Machine-learning estimates:

Calculations on an interstitial gallium atom in corundum-type Mg4Nb2O9 with ML-r2SCAN, against HSE06's band edges yield a defect's deepest level, from the nearer band edge of 1.44 eV.